Estimated by a model fitted to DFT

compound, case, method, remark, ε(+1/-1) above the valence band maximum [eV]
monoclinic HfO2, P on Hf's site next to Sr on Hf's site, ML-predicted HSE06, shallow levels aren't counted, 1.26